Estimated by a model fitted to DFT

According to surrogate r²SCAN+rVV10, a Ta2Si(112) (I4/mcm)/AlF3(10-11) (R-3c) stack (remark: this method failed a lab check: work of separation) has a work of interfacial separation of 1.57 J/m2.
At the surrogate r²SCAN+rVV10 level, Pca21 PtGeSe(100) on Pbam PbZrO3(001) shows a work of interfacial separation of 1.15 J/m2.